Machine-learning estimates, not calculations

[surrogate r2SCAN+rVV10] La-terminated La2SiO5(010)–Al3Sc(111) interface (remark: this method failed a lab check: a work of adhesion's change between two substrates): work of separation (WoS) = 1.36 J/m²
[surrogate r2SCAN+rVV10] P2_1/m MoTe2(001) with a P2_12_12 Pd7Se4(110) overlayer: work of interfacial separation = 0.98 J/m²
[surrogate r2SCAN+rVV10] Pnma LaScO3(100) with an I-42d CdGeAs2(110) overlayer: work of interfacial separation = 1.14 J/m²
[surrogate r2SCAN+rVV10] I4/mmm Pa(101) with a Pm-3m ScPt(110) overlayer: work of interfacial separation = 3.22 J/m²
[surrogate r2SCAN+rVV10] F-43m BeSe(110) with a R-3m Sb2Te2Se(0001) overlayer: work of interfacial separation = 0.24 J/m²
[surrogate r2SCAN+rVV10] Cmcm ScGe2(021) with a Cmcm YGe3(010) overlayer: work of interfacial separation = 2.17 J/m²
[surrogate r2SCAN+rVV10] Imma BaAg2(011) with a Pnma TiSi(001) overlayer: work of interfacial separation = 1.43 J/m²
[surrogate r2SCAN+rVV10] R-3 Y6WO12(01-12) with an I4/mmm MoSi2(001) overlayer (remark: this method failed a lab check: work of separation): work of interfacial separation = 1.45 J/m²